Predictions of a model fitted to DFT for known or invented materials (not first-principles results).

K3SrPu2O9 [Cm, no. 8], interstitial K (K_i) diffusion, ion charge: 1, path: the easiest; ML-HSE06 on a learned potential's paths; migration energy ΔEm 0.25 eV
monolayer phosphorene on Al(100); ML-r2SCAN+rVV10 with HSE06 band edges (remark: this method failed a lab check); barrier height ΦBn 0.45 eV
Nb4GaC2P [P-6m2, no. 187]; ML-r2SCAN meta-GGA; heat of formation -0.75 eV atom⁻¹
amorphous CuMg (atomic ratio Cu:Mg = 70:30); ML-r2SCAN meta-GGA (remark: a learned potential made the glass); formation energy -0.01 eV atom⁻¹
amorphous Si44Ta35Y21 oxynitride with 29% N; an ML model of a learned potential; mass density ρm 5.29 g/cm³
Bi [R-3m, no. 166], W in dilute solid solution; ML-r2SCAN+rVV10; solution energy E_sol (elemental solute reference) 3.96 eV
K4Mg3H10 [Cmce]; ML-r2SCAN meta-GGA; optical dielectric constant 3.01
ZrIn2 [I41/amd], (001) surface; ML-r2SCAN meta-GGA; surface formation energy 1.03 J m⁻²
amorphous silicon aluminum oxide (Al/(Si+Al) = 0.15); an ML model of a learned potential; mass density ρm 2.23 g/cm³
BaZnPtO4 [Imma, no. 74]; ML-r2SCAN meta-GGA; electron effective mass m* 0.91 m0
Ba2AlS4 [C2/m, no. 12]; ML-HSE06 hybrid DFT; predicted bandgap 2.72 eV
La6AgAu [I4/mmm, no. 139]; ML-r2SCAN meta-GGA; intraband plasma frequency 2.91 eV
MgGa3 [Pm-3m, no. 221], Ga vacancy diffusion, path: the easiest; ML-r2SCAN on a learned potential's paths; migration energy ΔEm 0.33 eV
Co(C2H8N2)(C2O4) [P-1, no. 2]; ML-r2SCAN+rVV10; hole effective mass 16.9 m0
ordered Zn0.5Hg0.5S2(02-21) slab [R3, no. 146], from the bulk band edges; ML-r2SCAN meta-GGA; ionization potential (IP) 5.66 eV
amorphous Al76B15Ti9 oxide; ML-r2SCAN+rVV10 (remark: a learned potential made the glass); formation energy -3.12 eV atom⁻¹
WFe3B4(013) slab [Pm, no. 6]; ML-r2SCAN meta-GGA; E_vac − EF 4.81 eV
MgMnSb4Se8 [R3m, no. 160]; ML-HSE06 hybrid DFT; predicted bandgap 0.77 eV
HfReSn3Sb3As [C2/m, no. 12]; ML-r2SCAN+rVV10; predicted bandgap 0.00 eV
Sn2SiO6 [P6322, no. 182]; ML-r2SCAN meta-GGA; static relative permittivity 12.4
amorphous magnesium aluminum phosphorus oxide (Al/(Mg+Al+P) = 0.1, P/(Mg+Al+P) = 0.05); ML-r2SCAN+rVV10 (remark: a learned potential made the glass); Young's modulus of elasticity 124 GPa
1L α-In2Se3 (octahedral In down)/NiSi2(111) interface; ML-r2SCAN+rVV10; unrelaxed W_sep 0.80 J m⁻²
RbAlF4(001) [P4/mbm]/Tl2O(0001) [R-3m] stack, coincidence cell 2; ML-r2SCAN+rVV10 (remark: this method failed a lab check); work of separation (WoS) 0.15 J m⁻²
Ba2Ca3Pd6Rh2 [R-3, no. 148]; ML-r2SCAN meta-GGA; heat of formation -0.50 eV atom⁻¹